Surrogate-model predictions

Ti on Hf's site next to interstitial Cu in monoclinic HfO2 (space group P21/c) was studied in ML-HSE06 hybrid DFT, where its complex binding energy (> 0 is attractive) for (Ti$_{\mathrm{Hf}}$–Cu$_{\mathrm{i}}$)$^{2-}$ formed from Ti$_{\mathrm{Hf}}^{-}$ + Cu$_{\mathrm{i}}^{-}$ equals 0.27 eV.
A Pt-on-C substitution paired with a C-site vacancy in 4H-SiC (space group P6$_3$mc) was studied in ML-estimated HSE06 hybrid DFT, where its complex binding energy (> 0 is attractive) for (Pt$_{\mathrm{C}}$–V$_{\mathrm{C}}$)$^{0}$ formed from Pt$_{\mathrm{C}}^{0}$ + V$_{\mathrm{C}}^{0}$ equals 2.87 eV.
Within ML-predicted HSE06 hybrid DFT, a C-on-Ga substitution paired with O at an interstitial site in wurtzite GaN (space group P6$_3$mc) (remark: shallow levels aren't counted) is found to have a (2+/+) defect level above the top of the valence band of 0.26 eV.